Calculated results with some random noise added

Formula; Space group; Case; Theory; Result
wurtzite beryllia; No. 186; V_O-mediated S_O diffusion, doubly positive; approximate r²SCAN; energy barrier for migration within the (0 0 1) plane 2.29 eV
bcc tungsten; No. 229; V_W-mediated Ga_W diffusion; approximate r²SCAN; three-dimensional migration energy 1.85 eV
bcc molybdenum; No. 229; V_Mo-mediated Ag_Mo diffusion; approximate r²SCAN; three-dimensional migration energy 1.62 eV
zinc-blende boron nitride; No. 216; Ru hopping between interstitial positions, doubly positive; approximate r²SCAN; three-dimensional migration energy 4.1 eV